Estimated by a model fitted to DFT

Crystal; Theory; Remark; Ideal work of separation [J/m²]
orthorhombic ZrPtGe(101) deposited on tetragonal Cu2HgGeS4(110); ML-predicted r2SCAN+rVV10; this method failed a lab check: work of separation; 1.81
I4/mmm WSi2(001) on I41/amd Mo2N(001); ML-predicted r2SCAN+rVV10; -; 3.43
orthorhombic Mo2C(010) deposited on cubic TmMg(110); ML-predicted r2SCAN+rVV10; -; 3.7
orthorhombic NiB(110) deposited on hexagonal AlB2(10-12); ML-predicted r2SCAN+rVV10; -; 3.13
orthorhombic CaAg(010) deposited on rhombohedral RbHoSe2(11-20); ML-predicted r2SCAN+rVV10; this method failed a lab check: work of separation; 0.96
orthorhombic TiB(101) deposited on hexagonal AlB2(10-12); ML-predicted r2SCAN+rVV10; -; 3.97
orthorhombic Ag3Sn(001) deposited on orthorhombic Mo2C(111); ML-predicted r2SCAN+rVV10; -; 2.79
cubic Mo3Si(110) deposited on cubic Rh(111); ML-predicted r2SCAN+rVV10; -; 5.06
Im-3m Nb(110) on Pm-3m HoTl(100); ML-predicted r2SCAN+rVV10; -; 3.08
PbWO4(101)/Rh(001) interface; ML-predicted r2SCAN+rVV10; this method failed a lab check: a work of adhesion's change between two substrates; 1.05
cubic LaB6(111) deposited on hexagonal Ti(0001); ML-predicted r2SCAN+rVV10; -; 4.07
tetragonal Nb5Ge3(110) deposited on orthorhombic BaPbO3(001); ML-predicted r2SCAN+rVV10; this method failed a lab check: work of separation; 4.62
tetragonal Hf2Ge(101) deposited on trigonal Ag2BaS2(10-11); ML-predicted r2SCAN+rVV10; this method failed a lab check: work of separation; 1.6
cubic NbN(100) deposited on tetragonal AgTaF6(001); ML-predicted r2SCAN+rVV10; this method failed a lab check: work of separation; 0.84
orthorhombic PtGe2(010) deposited on tetragonal Ba2CaWO6(110); ML-predicted r2SCAN+rVV10; this method failed a lab check: work of separation; 1.39
cubic Mo(110) deposited on cubic TiTc(110); ML-predicted r2SCAN+rVV10; -; 6.39